Estimates, from a fitted model

# ML-estimated polycrystalline bulk modulus [gigapascals]; ML-estimated melting temperature T_m [K]; ML-estimated heat of formation [eV/atom]; ML-estimated highest optical phonon frequency [cm⁻¹]
Zr3Si0.27Ge0.73C2 = 170 2600 -1.00 610
Li2.7Cs0.3AlH6 = 30 790 -0.32 1600
YbCe2Pb = 38 1400 -0.53 120
Zr2BSe = 140 2300 -1.25 520
ZnMn2Se4 = 61 1200 -0.72 240
CdH2 = 28 450 0.17 1400
Nb4P3 = 180 2200 -0.91 420
Sm2CdN = 79 1600 -0.96 350